Estimates, from a fitted model

Columns: ML-estimated formation enthalpy [eV/atom]; ML-estimated bulk modulus [GPa]; ML-estimated melting temperature [K]; ML-estimated volume per atom [Å³/atom]; ML-estimated thermal conductivity [W/(m K)]
Ca3Fe2F12 = -3.42 59 1200 13.9 3.33
La3MnAsSe7 = -1.60 54 1400 26 0.91
Li13.957Si4Ni2.463 = -0.25 37 980 14.7 18.3
Li3TbS3 = -1.85 49 1500 18.3 2.24
C2Pt5 = 0.16 230 1400 13.1 18.6
SiSe = -0.43 27 1100 24 7.0
Si2INO2 = -2.02 38 1300 18.6 5.0
MgAs = -0.59 54 1300 22 2.34
Cu3IrO4 = -0.72 150 1500 11.3 6.5
Fe4Cl3N2 = -0.65 42 1100 16.1 5.1
GaH3 = 0.17 9 230 13.2 6.0
CsCl4 = -1.03 8 400 32 0.59
KCuPH12O10 = -1.32 28 610 9.3 1.59
Tl2InPd = -0.23 60 670 23 24.0
Pt3Pb2S2 = -0.38 80 1100 21 2.21
ZrAlSi = -0.69 120 1900 17.2 25.5